Surrogate-model predictions

According to surrogate r2SCAN+rVV10, P6_3/mmc Hf3Al3C5(0001) on P-6m2 LiPd(10-11) has an interface separation energy of 3 J/m². At the surrogate r2SCAN+rVV10 level, Fddd TiGe2(001) on Fm-3m Cu(111) shows an interface separation energy of 2.9 J/m².